Estimated by a model fitted to DFT

zinc-blende InP (space group F-43m), As_In substitutional defect and F occupying one P site side by side
functional: surrogate HSE06
binding energy (attraction positive) for As_In(0) + F_P(+2) → As_In–F_P(+2): 1.52 eV

orthorhombic Si2N2O, As_O-V_N pair
functional: ML-HSE06
charge-conserving binding energy for As_O(-1) + v_N(0) → As_O–v_N(-1): 1.33 eV

quartz-type GeO2, copper interstitial beside lanthanum substituting for germanium
functional: surrogate HSE06
equilibrium binding energy at mid-gap: 1.26 eV

diamond cubic Si (space group Fd-3m), interstitial Si atom in the first coordination shell of Be substituting for Si
functional: estimated HSE06
complex binding energy for total charge +1: 3.23 eV

wurtzite GaN (space group P63mc), single C atom replacing Ga as a nearest neighbour of I on the N sublattice
functional: ML-estimated HSE06
binding energy (positive if they attract) (between neutral defects): 2.33 eV

cubic BN, nearest-neighbour configuration of the Ti-on-B substitution and the V_B defect
functional: ML-HSE06
pair binding energy at total charge +1: 1.05 eV

wurtzite BeO (space group P63mc), single B atom replacing Be and the Cu_Be substitutional defect side by side
functional: surrogate HSE06
pair binding energy at total charge -5: -1.53 eV

α-Al2O3 (space group R-3c), one Ag atom in place of a host Al atom and one Ta atom in place of a host Al atom on neighbouring sites
functional: surrogate HSE06
fixed-charge binding energy for Ag_Al(-2) + Ta_Al(+1) → Ag_Al–Ta_Al(-1): 1.22 eV

germanium, nearest-neighbour pair of the Co interstitial and the B_Ge substitutional defect
functional: surrogate HSE06
binding energy for all-neutral constituents: 1.14 eV

zircon, ZrSiO4, As_Zr-Sc_Si pair
functional: surrogate HSE06
binding energy (positive if they attract) (As_Zr(-3) + Sc_Si(-1) → As_Zr–Sc_Si(-4)): -0.51 eV

baddeleyite-type HfO2, substitutional Hf on the O site directly beside Ba at a site normally held by Hf
functional: ML-estimated HSE06
binding energy (positive if they attract) (between neutral defects): 6.77 eV

crystalline InGaZnO4, with Ga and Zn ordered in rows, single As atom replacing In adjacent to K occupying one Ga site
functional: ML-predicted HSE06
association energy for As_In(+2) + K_Ga(-1) → As_In–K_Ga(+1): 1.23 eV

bixbyite Y2O3, nearest-neighbor pair of a Na atom at an interstitial site and a missing Y atom
functional: ML-predicted HSE06
fixed-charge binding energy (q = +2): 0.95 eV

β-Si3N4, first-neighbour pair formed by one Ti atom in place of a host Si atom and Zr at a site normally held by Si
functional: surrogate HSE06
association energy for Ti_Si(-1) + Zr_Si(-2) → Ti_Si–Zr_Si(-3): -0.39 eV

wurtzite ZnO, V_Zn defect directly beside a single Ba atom replacing Zn
functional: ML-predicted HSE06
binding energy (positive if they attract) (Ba_Zn(0) + v_Zn(-1) → Ba_Zn–v_Zn(-1)): 0.99 eV

wurtzite AlN, nearest-neighbor pair of P substituting for N and Hf substituting for Al
functional: surrogate HSE06
binding energy (positive if they attract) (Hf_Al(+1) + P_N(+2) → Hf_Al–P_N(+3)): -0.84 eV

C (space group Fd-3m), C vacancy as a nearest neighbour of the B-on-C substitution
functional: estimated HSE06
fixed-charge binding energy for B_C(-1) + v_C(0) → B_C–v_C(-1): 2.33 eV

bixbyite In2O3, As substituting for In paired with Mn substituting for In at nearest-neighbour distance
functional: ML-estimated HSE06
binding energy (positive if they attract) (As_In(+2) + Mn_In(+1) → As_In–Mn_In(+3)): -0.34 eV

fluorite CaF2, C on Ca's site next to Y on Ca's site
functional: estimated HSE06
binding energy (positive if they attract) (C_Ca(-4) + Y_Ca(-1) → C_Ca–Y_Ca(-5)): 1.77 eV

tetragonal SrTiO3 (space group I4/mcm), nearest-neighbour pair of the Al_Ti substitutional defect and Ag occupying one Sr site
functional: surrogate HSE06
energy lowering upon pairing, Ag_Sr(-1) + Al_Ti(-1) → Ag_Sr–Al_Ti(-2): -0.04 eV

4H-SiC, substitutional Ga on the Si site directly beside a single N interstitial
functional: surrogate HSE06
binding energy (positive if they attract) (Fermi level at the conduction band's bottom): -0.55 eV

β-Ga2O3 (space group C2/m), W on Ga's site next to interstitial Ni
functional: ML-HSE06
binding energy for W_Ga(+1) + Ni_i(+1) → W_Ga–Ni_i(+2): -0.31 eV

ceria (CeO2) (space group Fm-3m), Si on O's site next to a vacancy of O
functional: ML-estimated HSE06
reaction energy gain for Si_O(+4) + v_O(+2) → Si_O–v_O(+6): -0.12 eV

2H-MoS2 (space group P63/mmc), nearest-neighbour configuration of Hf on the Mo sublattice and substitutional Sn on the Mo site
functional: ML-predicted HSE06
pair binding energy for a Fermi level at the valence band's top: 0.17 eV

monoclinic ZrO2 (space group P21/c), B substituting for Zr and the F_i defect on neighbouring sites
functional: ML-predicted HSE06
binding energy for E_F pinned at the conduction band's bottom: 0.24 eV

SiGe, ordered as zinc blende (the real alloy is random), Be_Ge-Zn_Si pair
functional: ML-HSE06
fixed-charge binding energy for Be_Ge(-2) + Zn_Si(0) + h⁺ → Be_Ge–Zn_Si(-1): 0.51 eV

zinc-blende GaAs, Ca on Ga's site next to Mg on Ga's site
functional: ML-HSE06
binding energy of the pair in charge state -1: -0.01 eV

rutile SnO2, Ga substituting for Sn directly beside Be occupying one Sn site
functional: surrogate HSE06
charge-conserving binding energy for Be_Sn(+1) + Ga_Sn(0) → Be_Sn–Ga_Sn(+1): 1.08 eV

zinc-blende CdTe (space group F-43m), F on Te's site next to Sn on Cd's site
functional: surrogate HSE06
neutral complex dissociation energy: 0.88 eV

cubic Sc2O3 (space group Ia-3), Cu on the Sc site paired with substitutional P on the Sc sublattice
functional: surrogate HSE06
binding energy (positive if they attract) (Cu_Sc(0) + P_Sc(+2) → Cu_Sc–P_Sc(+2)): 0.89 eV

rutile (TiO2), Si_O-V_O pair
functional: ML-estimated HSE06
energy lowering upon pairing, Si_O(-1) + v_O(0) → Si_O–v_O(-1): 0.35 eV

bulk 2H-WS2, nearest-neighbor pair of Ti in place of one W atom and Cl substituting for S
functional: estimated HSE06
binding energy (positive if they attract) (Cl_S(+1) + Ti_W(-2) → Cl_S–Ti_W(-1)): 1.55 eV